| Formula | Symmetry | System | Functional | Remark | Result |
|---|---|---|---|---|---|
| cubic Cd3NiTe4 | P-43m | - | ML-r²SCAN+rVV10 and r²SCAN | - | maximum thin-film energy harvesting figure of merit 0.1 GPa |
| ScZnNi6 | P4/mmm | - | ML-r²SCAN | - | Poisson ratio 0.30 |
| hexagonal AgCo(HCO2)3 | P6_322 | - | ML-r²SCAN+U | - | estimated band gap volume deformation potential 1.7 eV |
| monoclinic RbCa23BiZr3O32 | Cm | - | ML-r²SCAN | - | second-order elastic constant C33 184 GPa |
| orthorhombic KYbSiO4 | Pnma | T = 300 K | ML-r²SCAN | - | isochoric heat capacity Cv 2.2 MJ/(m³ K) |
| orthorhombic Ca3OTe2 | Pnma | T = 300 K | ML-r²SCAN+rVV10 | - | wave-like tunneling share of κL in percent 9 |
| tetragonal In4(P2S7)3 | P4/n | - | ML-HSE | - | estimated Eg (direct) 3.0 eV |
| monoclinic Cu5Sc3Y2O10 | C2/m | - | ML-r²SCAN | - | mean atomic volume 14 Å³/atom |
| BaRuP | I41md | - | ML-r²SCAN | - | ρ × λ (best axis) 17 ×10⁻¹⁶ Ω m² |
| Hf2Sc5Al3Fe5 | P4/nmm | - | ML-r²SCAN | - | energy of formation including the spin-orbit interaction -0.2 eV/atom |
| triclinic ScInBi2Sb4O16 | P-1 | - | ML-r²SCAN | - | hole mass parallel to the c-axis 5 m_0 |
| trigonal Rb2TiF6 | P-3m1 | - | ML-r²SCAN | - | splitting between the lowest and second-lowest conduction bands 0.0 eV |
| Ta5PtC4 | P63/mmc | - | ML-r²SCAN | - | density of states at the Fermi energy 0.38 per eV per atom |
| monoclinic Li3Ru2I9 | C2 | - | ML-HSE | - | estimated band gap with SOC 1.1 eV |
| rhombohedral NaTl2Rh3F12 | R-3m | - | ML-r²SCAN shifted to the HSE06 gap | - | absorption coefficient at 589 nm from direct transitions 0 per μm |
| Hf2V3Mn | R-3m | - | ML-r²SCAN | - | ρλ figure of merit along the worst transport axis 15 ×10⁻¹⁶ Ω m² |
| Pd2RhS4 | Imma | - | ML-r²SCAN+rVV10 | - | second-order elastic constant C13 98 GPa |
| tetragonal RhIrPt6 | P4/mmm | - | ML-r²SCAN | - | largest spin magnetic moment in an atom-centered sphere 0.7 μB |
| Fe (110) bonded to WSi2 (001) | - | - | ML-r²SCAN+rVV10 | this method failed a lab check | Young's contact angle 59 deg |
| tetragonal ordered Ba0.25Ca0.75S | P4/mmm | - | ML-r²SCAN + SOC | - | coefficient α of the linear-in-k spin splitting in the conduction band 0.000 eV Å |
| BaV2O5 | Pmmn | - | ML-r²SCAN+U | - | net magnetization 0.00 μB per atom |
| monoclinic C9H15DyO12 | Cc | - | ML-r²SCAN+rVV10 | 4f levels left out | estimated direct band gap deformation potential ∂Eg,dir/∂ln V 1.8 eV |
| hexagonal Re2B2C | P6_3/mmc | V_C^× defect, C-rich regime | ML-r²SCAN | - | E_f (unrelaxed) 1.9 eV |
| Ba2MoTeO6 | I4/mmm | - | ML-r²SCAN+U | - | energy separation to the next conduction band of the same spin 0.4 eV |